Estimated by a model fitted to DFT

corundum (alumina), K interstitial defect adjacent to F at the O position | ML-estimated hybrid DFT (HSE06) | binding energy (positive if they attract) (F_O(-1) + K_i(+1) → F_O–K_i(0)) 1.41 eV
α-quartz silica (space group P3<sub>2</sub>21), Cr interstitial defect adjacent to Li at the Si position | surrogate hybrid DFT (HSE06) | binding energy (positive if they attract) (between neutral defects) 7.4 eV
monoclinic HfO2 (space group P21/c), Ca on Hf's site next to Na on Hf's site | ML-hybrid DFT (HSE06) | binding energy (positive if they attract) (Ca_Hf(0) + Na_Hf(0) → Ca_Hf–Na_Hf(0)) 1.13 eV
zinc-blende boron nitride, F interstitial defect adjacent to Na at the B position | ML-predicted hybrid DFT (HSE06) | binding energy (positive if they attract) (Na_B(0) + F_i(+1) → Na_B–F_i(+1)) 2.64 eV
GaN (gallium nitride), Mn interstitial defect adjacent to W at the Ga position | estimated hybrid DFT (HSE06) | binding energy (positive if they attract) (between neutral defects) 1.27 eV
baddeleyite (zirconia), N at the O position adjacent to Li at the Zr position | surrogate hybrid DFT (HSE06) | binding energy (positive if they attract) (Li_Zr(-3) + N_O(+2) → Li_Zr–N_O(-1)) 2.19 eV
2H-MoS2 (space group P63/mmc), Mg on Mo's site next to interstitial Cl | estimated hybrid DFT (HSE06) | binding energy (positive if they attract) (Mg_Mo(0) + Cl_i(+1) → Mg_Mo–Cl_i(+1)) 1.36 eV
4H-SiC (space group P63mc), Pt on C's site next to interstitial F | surrogate hybrid DFT (HSE06) | binding energy (positive if they attract) (Pt_C(+2) + F_i(+1) → Pt_C–F_i(+3)) 1.38 eV
β-Ga2O3 (space group C2/m), In on Ga's site next to Si on O's site | ML-predicted hybrid DFT (HSE06) | binding energy (positive if they attract) (between neutral defects) -0.02 eV
Si (silicon), Ni interstitial defect adjacent to a C interstitial defect | ML-predicted hybrid DFT (HSE06) | binding energy (positive if they attract) (C_i(-1) + Ni_i(0) → C_i–Ni_i(-1)) 0.92 eV
wurtzite AlN (space group P63mc), Ga on N's site next to interstitial H | ML-estimated hybrid DFT (HSE06) | binding energy (positive if they attract) (Ga_N(+1) + H_i(+1) → Ga_N–H_i(+2)) 0.34 eV
beta-silicon nitride, Sn at the Si position adjacent to P at the Si position | ML-predicted hybrid DFT (HSE06) | binding energy (positive if they attract) (P_Si(+1) + Sn_Si(0) → P_Si–Sn_Si(+1)) 0.14 eV
Ge (germanium), substitutional Sb adjacent to substitutional Ga | ML-hybrid DFT (HSE06) | binding energy (positive if they attract) (Ga_Ge(-1) + Sb_Ge(+1) → Ga_Ge–Sb_Ge(0)) 0.44 eV